Estimated by a model fitted to DFT

Q: What does ML-r2SCAN+rVV10 give for cubic Nb₃Pt(110) on trigonal HfTe₂(0001)?
A: The work of separation is 1.7 J/m².

Task: estimate the ML-r2SCAN+rVV10 result for 4H SiC(0001)A on monoclinic ZnSiO₃(100).
Answer: work of separation 4.2 J/m²

Q: What does ML-r2SCAN+rVV10 give for Ga(010) in contact with Y₂SiO₅(001) (remark: this method failed a lab check: a work of adhesion's change between two substrates)?
A: The work of separation is 0.9 J/m².

Task: estimate the ML-r2SCAN+rVV10 result for Pmmn Cu3Al(021) on Fm-3m ThSe(100).
Answer: work of separation 2 J/m²

Q: What does ML-r2SCAN+rVV10 give for MAX-phase Ti₂GaN(0001) on TiSi₂(010) [Cmcm]?
A: The work of separation is 5.2 J/m².

Task: estimate the ML-r2SCAN+rVV10 result for B2 TiRe(100) on rhombohedral NaRhO₂(10-14) (remark: this method failed a lab check: work of separation).
Answer: work of separation 4.6 J/m²

Task: estimate the ML-r2SCAN+rVV10 result for γ-Sr₂GeSe₄(010) on half-Heusler NbFeSb(110).
Answer: work of separation 1.4 J/m²

Q: What does ML-r2SCAN+rVV10 give for Pm-3m PdCu3(110) on Fm-3m Pb(100)?
A: The work of separation is 2.4 J/m².

Q: What does ML-r2SCAN+rVV10 give for bcc W(100) on trigonal GeO₂(10-11) (remark: this method failed a lab check: work of separation)?
A: The work of separation is 3.4 J/m².

Task: estimate the ML-r2SCAN+rVV10 result for bcc Mo(110) on cubic SrTiO₃(100) (remark: this method failed a lab check: work of separation).
Answer: work of separation 2.2 J/m²

Q: What does ML-r2SCAN+rVV10 give for rhombohedral BaSiF₆(10-10) on tetragonal BPO₄(100)?
A: The work of separation is 0.3 J/m².

Task: estimate the ML-r2SCAN+rVV10 result for Pm-3m ScAl3(111) on P-62m TaN(10-10).
Answer: work of separation 4 J/m²